Q: What does ML-r²SCAN+rVV10 give for Ra3Sn2O5S2 (I4/mmm, #139)?
A: The K0 is 85 GPa.

Q: What does ML-r²SCAN+rVV10 give for BiS2 (C2/m, #12)?
A: The K0 is 40.1 GPa.